Calculated results with some random noise added

* monoclinic ZrO2, complex of an O vacancy and a vacancy on the Zr site: approximate HSE06 (remark: the host may rearrange around v_O–v_Zr(0); the host may rearrange around v_Zr(0); v_Zr can rearrange into a lower defect) binding energy, neutral complex from neutral partners 5.78 eV
* 4H-SiC, B_Si-F_C complex: approximate HSE06 energy gain upon B_Si(-1) + F_C(+3) → B_Si–F_C(+2) 2.83 eV
* c-In2O3, Sn substituting for In beside C on the O site: approximate HSE06 complex binding energy for total charge +2 -0.45 eV
* zinc-blende GaP (F-43m), nearest-neighbour pair of the O-on-P substitution and the V_P defect: approximate HSE06 (remark: O_P–v_P(-1) can rearrange into a lower defect; the host may rearrange around O_P–v_P(-1); O_P–v_P(-2) can rearrange into a lower defect; O_P–v_P can rearrange into a lower defect) -1/-2 level, VBM-referenced 2.18 eV